At the ML-r2SCAN+rVV10 level, Ag2MgSnSe2S2 (C2) shows an elastic constant (C12) of 45 GPa.
At the ML-DFT (r2SCAN) level, LaPtCu (Cmcm, orthorhombic) shows an elastic constant (C12) of 82 GPa.
According to ML-DFT (r2SCAN), RuIIn₂ (Fm3̄m, cubic) has an elastic constant (C12) of 42 GPa.
At the ML-DFT (r2SCAN) level, NiMg₂Pd₅ (I4/mmm, tetragonal) shows an elastic constant (C12) of 109 GPa.
According to ML-r2SCAN+U, Zn₂NiTa₂O₈ (C2/c, monoclinic) has an elastic constant (C12) of 110 GPa.
At the ML-DFT (r2SCAN) level, Zr₄FeCo₁₆Ir₃ (F4̄3m, cubic) shows an elastic constant (C12) of 165 GPa.
According to ML-DFT (r2SCAN), Sc₆Au₅Sn (Immm, orthorhombic) has an elastic constant (C12) of 86 GPa.
At the ML-DFT (r2SCAN) level, FeGaZn₆ (P4/mmm, tetragonal) shows an elastic constant (C12) of 75 GPa.
At the ML-DFT (r2SCAN) level, Dy₂MgTiO₆ (P2₁/c, monoclinic) shows an elastic constant (C12) of 129 GPa.
At the ML-DFT (r2SCAN) level, Na₄UO₅ (I4/m, tetragonal) shows an elastic constant (C12) of 34 GPa.
According to ML-DFT (r2SCAN), La₂RuSi₂ (C2/m, monoclinic) has an elastic constant (C12) of 51 GPa.
According to ML-r2SCAN+U, Mn2Cr(PO4)2 (P-1) has an elastic constant (C12) of 71 GPa.
At the ML-DFT (r2SCAN) level, SrLi₄CaBiIr (I4/mmm, tetragonal) shows an elastic constant (C12) of 24 GPa.
At the ML-DFT (r2SCAN) level, Mg₇Ti (Fm3̄m, cubic) shows an elastic constant (C12) of 40 GPa.
According to ML-r2SCAN+rVV10, BaSbAuTe₃ (R3̄, rhombohedral) has an elastic constant (C12) of 26 GPa.
At the ML-DFT (r2SCAN) level, Sr₂Pt₃Zn₆ (P6̄2m, hexagonal) shows an elastic constant (C12) of 62 GPa.